Predictions of a model fitted to DFT for known or invented materials.

Calculations on Cu2NdGe2 (I4/mmm) with ML-r2SCAN yield an interband ε2 (3 eV) of 13.0.

With ML-r2SCAN, we obtain for Ir2Mg3Ca4 (C2/m) an interband ε2 (3 eV) of 7.56.

With ML-r2SCAN, we obtain for Rh3Ca (P63/mmc) an interband ε2 (3 eV) of 12.6.

With ML-r2SCAN, we obtain for NiPrSi (I41md) an interband ε2 (3 eV) of 8.7.